Machine-learning estimates, not calculations

Formula & Symmetry & System & Method & Remark & Result \\
\hline
wurtzite AlN & P63mc & Ba occupying one Al site paired with the Ca-on-Al substitution at nearest-neighbour distance & estimated HSE06 & shallow levels aren't counted & location of ε(+2/+1) above the valence band edge 0.33 eV \\
zinc-blende AlAs & - & F occupying one As site and the C-on-As substitution on neighbouring sites & estimated HSE06 & shallow levels aren't counted & 0/-1 ionization level above the VBM 1.34 eV \\
zinc-blende InP & F-43m & single Se atom replacing P adjacent to Li on the In sublattice & ML-estimated HSE06 & shallow levels aren't counted & (0/-1) level measured from the valence band maximum 0.1 eV \\
Si-I & - & 1NN complex of one Cl atom in an interstitial position with one Pd atom in place of a host Si atom & ML-HSE06 & shallow levels aren't counted & +1/0 ionization level above the VBM 0.58 eV \\
polar orthorhombic HfO2 & - & Re on the Hf sublattice in the first coordination shell of B substituting for Hf & ML-predicted HSE06 & shallow levels aren't counted & ε(-6/-8) above the valence band maximum 6.02 eV \\
hexagonal La2O3 & - & Te_O-Y_La pair & surrogate HSE06 & shallow levels aren't counted & transition level above valence band (0/-1) 5.09 eV \\
α-Al2O3 & - & extra, interstitial Ni atom beside a Ga_O substitution & ML-predicted HSE06 & shallow levels aren't counted & +2/+1 ionization level above the VBM 2.9 eV \\
hexagonal BN & - & C on B's site next to Ge on B's site & ML-predicted HSE06 & shallow levels aren't counted & location of ε(0/-1) above the valence band edge 4.88 eV \\